ML-HSE06 hybrid DFT predicts that Cs3Sn2Cl7 (No. 139) has an estimated band gap of 1.76 eV.
ML-HSE06 hybrid DFT predicts that a Co atom occupying a Sr lattice site in Y2SrO4 (No. 69) (remark: further charges may be stable) has a (+/0) charge transition level above the VBM of 1.42 eV.
ML-r2SCAN+rVV10 gives amorphous Ge5P28Sb56Te11 (remark: a learned potential made the glass) a Young's modulus E of 32.4 GPa.
ML-DD-RSH-CAM with spin-orbit coupling gives La3Al9F40 (No. 88) an estimated band gap of 10.30 eV.
ML-r2SCAN+rVV10 gives a two-layer CrI3 slab (remark: this method failed a lab check) a separation work of 0.212 J/m².
ML-r2SCAN meta-GGA predicts that amorphous Ni82Mo11Si7 (remark: a learned potential made the glass; the modulus is about 15% above a fully relaxed glass's) has a Young's modulus E of 136 GPa.
an ML model of a dielectric-dependent hybrid + SOC gives the β-AlxIn1−xGaO3 (x = 0.75)/β-Al1.25In0.5Ga0.25O3 heterojunction, strained to β-AlIn0.25Ga0.75O3 (−201) (remark: this method failed a lab check) a valence band offset ΔEv (positive if lower in β-Al1.25In0.5Ga0.25O3) of -0.07 eV.
ML-r2SCAN meta-GGA gives Fr3NaSr8Hf8Zr2O30 (No. 12) a mh* of 3.9 m_0.